Estimates for ideal, clean interfaces

orthorhombic Ni2Si(001)/rhombohedral MnTiO3(01-12) stack
functional: estimated r2SCAN+rVV10
remark: this method failed a lab check: work of separation
work of separation: 1.75 J/m²

cubic MgAg(110)/cubic SiGe(110) stack
functional: estimated r2SCAN+rVV10
remark: this method failed a lab check: work of separation
work of separation: 2.03 J/m²

cubic TaN(100)/orthorhombic P(010) stack
functional: estimated r2SCAN+rVV10
remark: this method failed a lab check: work of separation
work of separation: 1.36 J/m²

tetragonal CaMoO4(112)/monoclinic PbTi3O7(001) stack
functional: estimated r2SCAN+rVV10
work of separation: 0.89 J/m²

orthorhombic YGe3(001)/cubic Nb(110) stack
functional: estimated r2SCAN+rVV10
work of separation: 3.06 J/m²

P6/mmm ScB2(10-11) on F-43m AlP(110)
functional: estimated r2SCAN+rVV10
remark: this method failed a lab check: work of separation
work of separation: 1.77 J/m²

cubic Cs(110)/cubic CeO2(110) stack
functional: estimated r2SCAN+rVV10
remark: this method failed a lab check: work of separation
work of separation: 0.85 J/m²

Ti(0001) bonded to YF3(010)
functional: estimated r2SCAN+rVV10
remark: this method failed a lab check: a work of adhesion's change between two substrates
work of separation: 0.93 J/m²

cubic CaF2(110)/cubic RbI(110) stack
functional: estimated r2SCAN+rVV10
work of separation: 0.31 J/m²

Cu(111) on Mo-ended MoB2(0001) (rhombohedral MoB2 structure)
functional: estimated r2SCAN+rVV10
remark: this method has passed no lab check, and failed one on pairs that react
work of separation: 3.97 J/m²

orthorhombic FeAl6(001)/tetragonal NbRu(101) stack
functional: estimated r2SCAN+rVV10
work of separation: 3.73 J/m²

cubic RhSi(111)/cubic CoSi2(111) stack
functional: estimated r2SCAN+rVV10
work of separation: 4.01 J/m²

cubic YZn(100)/orthorhombic CoAsS(010) stack
functional: estimated r2SCAN+rVV10
remark: this method failed a lab check: work of separation
work of separation: 2.9 J/m²

R-3m Sr2NBr(10-14) on I-42m Cu2CdGeTe4(110)
functional: estimated r2SCAN+rVV10
work of separation: 0.9 J/m²

tetragonal CoGa3(100)/cubic TiRe(100) stack
functional: estimated r2SCAN+rVV10
work of separation: 4.28 J/m²

cubic FeCo(110)/cubic NdPt2(111) stack
functional: estimated r2SCAN+rVV10
work of separation: 3.54 J/m²

cubic Co2MnSi(111)/rhombohedral KPrTe2(0001) stack
functional: estimated r2SCAN+rVV10
remark: this method failed a lab check: work of separation
work of separation: 0.59 J/m²

tetragonal BaHCl(001)/monoclinic TiS3(001) stack
functional: estimated r2SCAN+rVV10
work of separation: 0.3 J/m²

Fd-3m LuRh2(110) on P63/mmc NiAs(10-10)
functional: estimated r2SCAN+rVV10
work of separation: 3.09 J/m²

tetragonal CaCrO4(100)/tetragonal MgF2(100) stack
functional: estimated r2SCAN+rVV10
work of separation: 0.34 J/m²

cubic Ir3Ge7(100)/cubic PaIr3(100) stack
functional: estimated r2SCAN+rVV10
work of separation: 4.05 J/m²

I4/mmm Ba2ZrO4(001) on Fm-3m GeTe(100)
functional: estimated r2SCAN+rVV10
work of separation: 0.87 J/m²

orthorhombic ZrGe(110)/cubic TmMg(100) stack
functional: estimated r2SCAN+rVV10
work of separation: 2.51 J/m²

TiAl(101) bonded to MgTiO3(10−14)
functional: estimated r2SCAN+rVV10
remark: this method failed a lab check: a work of adhesion's change between two substrates
work of separation: 1.67 J/m²